Be$_3$MoN$_4$ (#31), molybdenum on the nitrogen site (Mo$_{\mathrm{N}}$) by ML-HSE06 hybrid DFT (remark: further charges may be stable) → (0/+) donor level above the valence band 2.78 eV
a-SnO$_2$-TiO$_2$-SiO$_2$ (molar ratio 50:36:14) by ML-r²SCAN+rVV10 (remark: a learned potential made the glass) → formation energy per atom (E$_{form}$) -2.46 eV/atom
NiB/ZnTe(001) Schottky junction by ML-r2SCAN meta-GGA → γ$_{int}$ 1.13 J/m^2
La$_x$Y$_{1-x}$LuO$_3$ (x = 0.5)/NaSbO$_3$ heterostructure, (001) orientation, at the in-plane lattice constant of Ba$_{0.5}$Pb$_{0.5}$TiO$_3$ by an ML model of a dielectric-dependent hybrid+SOC (remark: this method failed a lab check) → E$_v$(first layer) - E$_v$(second layer) 1.12 eV
amorphous Zr59Hf29La7Si5 oxide by ML-r²SCAN+rVV10 (remark: a learned potential made the glass) → gravimetric density 6.56 g/cm3
AgInZrS4 (Imma), Ag on In's site by ML-r²SCAN with HSE06 band edges (remark: further charges may be stable) → (−/0) acceptor level above the valence band 0.37 eV
Fd-3m LaRu$_2$(111) on top of I4/mmm Ba$_2$SnO$_4$(001) by ML-r²SCAN+rVV10 with HSE06 band edges (remark: this method failed a lab check) → n-type Schottky barrier height 0.45 eV
barite-type RaSO$_4$ by ML-HSE06 hybrid DFT → estimated band gap E$_g$ 7.69 eV